Machine-learning estimates

With ML-r2SCAN, we obtain for the (11-3) surface of BaGeB2S6 (space group P1) a surface energy of 0.43 J/m2.